crystal & space group & case & theory & remark & result \\
\hline
GeTb5Te4 & I4/m & (130) surface & ML-r2SCAN+rVV10 & - & workfunction 3.08 eV \\
Hg2GeS4 & Pnma & (100) facet, from the bulk band edges & ML-hybrid DFT (HSE06) & - & ionization potential (IP) 6.65 eV \\
Nb6RuAl & Pm-3 & - & ML-r2SCAN, quasi-harmonic to first order & - & r²SCAN orientation-averaged coefficient of linear thermal expansion at 300 K 6.1 ppm/K \\
H-phase Ti2AlN(0001)/tetragonal Zr3GeO8(001) contact & - & - & ML-r2SCAN+rVV10 with HSE06 band edges & this method failed a lab check & Schottky barrier to the conduction band 1.05 eV \\
crystalline Fe3ZrN4 on amorphous HfO2 with 4.5 O/nm² between them & - & - & ML-DFT (r2SCAN) & a learned potential made the glass & work of separation with slabs frozen at the interface geometry 3.63 J/m^2 \\
HfZrAuZn & Amm2 & - & ML-DFT (r2SCAN) & - & bulk modulus K 130 GPa \\
Ca2B5O9Br·H2O & P1 & - & ML-hybrid DFT (HSE06) & - & optical dielectric constant 2.77 \\
aluminum oxynitride glass (N/(N+O) = 0.17) & - & - & ML-DFT (r2SCAN) & a learned potential made the glass & estimated band gap (tail states included) 3.26 eV \\
tantalum strontium oxynitride glass (Sr/(Ta+Sr) = 0.07, N/(N+O) = 0.3) & - & - & ML-DFT (r2SCAN) & a learned potential made the glass & low-frequency dielectric constant 22.8 \\
Te2O3H2 & P-1 & - & ML-r2SCAN+D4 & - & estimated E_gap 3.27 eV \\
Sc3BeC2H2Cl & P63mc & - & ML-DFT (r2SCAN) & - & estimated E_gap 0.49 eV \\
GaN covered by La0.8Zr0.2O1.6 & - & - & ML-r2SCAN with hybrid band edges & a learned potential made the glass; this method failed a lab check & conduction-edge offset (La0.8Zr0.2O1.6 minus GaN) 1.75 eV \\
Bi4(P2Se6)3 & P-1 & Br-for-Se substitution, growth conditions most conducive to defect formation & ML-r2SCAN+rVV10 with HSE06 band edges & further charges may be stable & formation energy ΔE_f with the Fermi level at the center of the bandgap 0.73 eV \\
Rh6PdGa5 & Cmmm & (132) surface & ML-DFT (r2SCAN) & - & workfunction 4.82 eV \\
NaGeTe2 & P-1 & (101) surface & ML-r2SCAN+rVV10 & - & E_surf 0.28 J/m^2 \\
Au(110) contact to monolayer MoSSe (Se side down) & - & - & ML-r2SCAN+rVV10 with HSE06 band edges & this method failed a lab check & Schottky barrier to the conduction band 0.74 eV \\
InNb3S6 & Pm & (101) facet & ML-DFT (r2SCAN) & - & r²SCAN adsorption energy of H -0.31 eV \\
Nd4PmRh3Se8 & R-3m & Pm and Rh on each other's sites, charge: 0 & ML-r2SCAN+rVV10 & - & swap energy ΔE_swap for two nearby atoms 1.58 eV \\
Ba3CaF8 & Pmn21 & - & ML-hybrid DFT (HSE06) & - & static dielectric constant 9.9 \\
Hf2NbN3 & Cmcm & - & ML-DFT (PBEsol) & - & ρ(300 K) 29.3 μΩ cm \\
Be2Ni5Mn4Al2Ge5O24 & P1 & (110) facet & ML-DFT (r2SCAN) & - & ionization potential (IP) 4.91 eV \\
ScIn3CuN7 & Cm & N vacancy & ML-DD-RSH-CAM & further charges may be stable & (0/-) CTL above the VBM 1.55 eV \\
AgIn5O8 & P-42m & - & ML-r2SCAN and r2SCAN+rVV10 & - & optical dielectric constant 4.84 \\
Ti on amorphous HfSiO4 with 4.5 O/nm² between them & - & - & ML-DFT (r2SCAN) & a learned potential made the glass; this method failed a lab check & WF_eff 4.01 eV \\
rock salt PbPo & - & temperature: 300 K & ML-r2SCAN+rVV10 & - & κ_lat without phonon-isotope scattering 1.77 W/(m K) \\
Ga2Ni3 & C2/m & - & ML-DFT (r2SCAN) & - & shear modulus 65 GPa \\
SiO2/HfO2 (amorphous, oxide dipole layer with Tb/Te = 50/50) & - & - & ML-DFT (r2SCAN) & a learned potential made the glass; this method failed a lab check; the HfO2 is largely crystalline & ΔVt -0.496 V \\
Li2Mg2O3 & R-3m & - & ML-hybrid DFT (HSE06) & - & estimated E_gap 6.77 eV \\
PbZrO3/KNbO3 heterojunction, (001) orientation, at the in-plane lattice constant of SrTiO3 & - & - & an ML model of a dielectric-dependent hybrid with spin–orbit coupling & this method failed a lab check & CBO (KNbO3 − PbZrO3) -1.22 eV \\
WIr/Ge(001) contact & - & - & ML-r2SCAN with HSE06 band edges & this method failed a lab check & Schottky barrier to the conduction band 0.61 eV \\
monolayer MoTe2 covered by Sn0.9Sc0.1O1.95 & - & - & ML-r2SCAN with hybrid band edges & a learned potential made the glass; this method failed a lab check & conduction-edge offset (Sn0.9Sc0.1O1.95 minus MoTe2) -1.43 eV \\
SrHf2O5 & C2/m & - & ML-DFT (r2SCAN) & - & isotope-pure κ_ph at T = 300 K, averaged over directions (BTE, r2SCAN) 1.97 W/(m K) \\